Surrogate-model predictions

Task: estimate the surrogate HSE result for the complex formed by nickel in an interstitial position and a substitutional nickel impurity at the hafnium site in monoclinic HfO<sub>2</sub> (remark: shallow levels aren't counted).
Answer: trap level E<sub>t</sub> − E<sub>v</sub> (+2/+1) 0.8 eV

Task: estimate the ML-predicted HSE result for the complex formed by nitrogen in an interstitial position and a substitutional boron impurity at the silicon site in 4H-SiC.
Answer: binding energy (positive means attraction) for (B<sub>Si</sub>-N<sub>i</sub>)<sup>+2</sup> from B<sub>Si</sub><sup>0</sup> + N<sub>i</sub><sup>+2</sup> 2.97 eV